Output of a DFT surrogate for real and hypothetical materials:

With ML-r2SCAN, we obtain for Ca2SbO3(AsO4) (Cm) an optical dielectric constant of 3.1. Calculations on Tb(SeO3)Cl (Pnma) with ML-HSE06 (remark: 4f levels left out) yield an estimated bandgap energy of 6.1 eV. With ML-r2SCAN, we obtain for rhombohedral titanium gallium nitride (Ti3Ga2N2) (R-3m) an enthalpy of formation of -1.2 eV per atom. With ML-r2SCAN+rVV10, we obtain for Au(111) on B-ended ScB2(11−21) (remark: this method failed a lab check) a separation work of 2.8 J/m².